Q: What does ML-r²SCAN give for a-SiO2/(Sc,Ra)Ox/a-HfO2 (Sc:Ra = 75:25 in the interlayer) (remark: a learned potential made the glass; this method failed a lab check; the HfO2 is largely crystalline)?
A: The Vth shift is -0.479 V.

Q: What does ML-r²SCAN give for a-SiO2/SnO_x/a-HfO2 (3.6×10¹⁴ Sn atoms/cm² in the interlayer) (remark: a learned potential made the glass; this method failed a lab check; the HfO2 is largely crystalline)?
A: The Vth shift is -0.016 V.

Task: estimate the ML-r²SCAN result for SiO2/HfO2 (amorphous, oxide dipole layer with Tl/Zr = 50/50, Tl + Zr dose: 10.9×10¹⁴ atoms/cm²) (remark: a learned potential made the glass; this method failed a lab check; the HfO2 is largely crystalline).
Answer: Vth shift -0.677 V

Q: What does ML-r²SCAN give for amorphous SiO2/HfO2 with an oxide layer of Na (remark: a learned potential made the glass; this method failed a lab check; the HfO2 is largely crystalline)?
A: The Vth shift is -1.634 V.